Machine-learned estimates follow: all values approximate what the named method would give, and none is a calculation or measurement. Some random noise has been added.

In surrogate HSE06, the E_bind for neutral defects (positive if bound) associated with Fe on Ge's site next to S on Si's site in zinc-blende SiGe (F-43m, an ordered alloy) is 2.0 eV.
For the interstitial trapping energy (energy before capture minus energy after, neutral charge states throughout) for the defect in Si made by adding the zirconium interstitial to the dopant-decorated vacancy Te3V, the surrogate HSE06 value is about 0.8 eV.
The surrogate HSE06 data give the interstitial trapping energy (energy before capture minus energy after, neutral charge states throughout) for diamond cubic Si (Fd-3m) containing an extra lithium atom between lattice sites attached to a cluster of three Bi substituted next to a vacancy as 0.6 eV.
Q: What is the surrogate HSE06 capture energy (drop in energy on adding one neutral interstitial to the neutral cluster) for the defect in diamond cubic Si (Fd-3m) made by adding one hydrogen atom in an interstitial position to the vacancy-centred Te3V cluster? A: 2.28 eV.
When Mo_Ge-O_Ge in diamond-cubic Ge (Fd-3m, No. 227) is treated with surrogate HSE06, the binding energy (positive if they attract) (between neutral defects) is 2.6 eV.
We consider an extra palladium atom between lattice sites attached to the N4V cluster in diamond-cubic germanium (Fd-3m, #227) (remark: all defects neutral), for which the surrogate HSE06 interstitial-to-cluster binding energy is 1.41 eV.
For a single fluorine interstitial trapped by a monovacancy with one As substituted in its first shell in diamond-cubic Ge, the capture energy (drop in energy on adding one neutral interstitial to the neutral cluster) at the surrogate HSE06 level of theory is 1.5 eV.
The surrogate HSE06 number for the binding energy (positive = bound) for neutral pair from neutral constituents of Cr_{i}-Zr_{Ge} in zinc-blende SiGe (compositionally ordered alloy) is 1.32 eV.
The table lists the surrogate HSE06 E_bind (neutral pair from neutral constituents, positive = bound) for the complex formed by hydrogen replacing silicon and iron replacing germanium (HSi–FeGe) in zincblende SiGe (F4̄3m, an ordered alloy) as 1.61 eV.
